Values estimated by a neural network for materials that may not exist

ML-DFT (r2SCAN) run on SrScAlHfO6 [C2] finished: static relative permittivity = 13
ML-r²SCAN with HSE06 band edges run on ordered Mg0.125Zn0.875Se [F-43m], Se on the Zn site (Se_Zn) (remark: further charges may be stable) finished: trap level Et − Ev (+1/0) = 0.6 eV
ML-DFT (r2SCAN) run on Sc5Ge3 [I4/mcm], Ge and Sc on each other's sites, charge: 0 finished: ΔE for site exchange of a nearby atom pair = 3.8 eV
ML-r²SCAN+rVV10 run on Cr(110) bonded to SiC(110) (zinc blende type) (remark: this method failed a lab check) finished: work of interfacial separation per unit area = 3.9 J/m^2
ML-DFT (r2SCAN) run on NaZn12 [I4/mmm], (110) surface plane finished: work function = 4.0 eV
ML-DFT (r2SCAN) run on Co3MoPdW2 [P-6m2] finished: intraband plasma frequency = 3.0 eV
ML-r²SCAN with HSE06's shift run on non-crystalline K2O-doped ZrO2 (8.7 mol% K2O) (remark: a learned potential made the glass; this method failed a lab check) finished: predicted optical band gap (Tauc) = 5.2 eV
ML-hybrid DFT (HSE06) run on BeMgGe2As4 [I-4], Na-for-Mg substitution (Na_Mg) (remark: further charges may be stable) finished: trap level Et − Ev (0/−1) = 0.0 eV
ML-r²SCAN+U run on K2Mg2NiF8 [P-43m] finished: K0 = 73 GPa
ML-DFT (r2SCAN) run on WMo2Te6 [Cmcm] finished: formation energy = -0.2 eV per atom
ML-PBE0 run on Sr3W6O7(CN2)2N4 [P1] finished: predicted energy band gap = 2.3 eV
ML-DFT (r2SCAN) run on Zr2Cu/β-Ga2O3(100) finished: areal energy density of the interface = -3.9 J/m^2
ML-r²SCAN+rVV10 run on InTaO3 [R-3] finished: formation energy = -2.5 eV per atom
ML-r²SCAN+rVV10 run on C3H4ON2S [P-1] finished: me* = 4 m0
ML-DFT (r2SCAN) run on GdSbSe3 [Pnma] finished: r2SCAN electronic dielectric constant = 11
ML-DFT (r2SCAN) run on crystalline Ti3YN4 on amorphous ZrO2 (remark: a learned potential made the glass) finished: unrelaxed W_sep = 2.2 J/m^2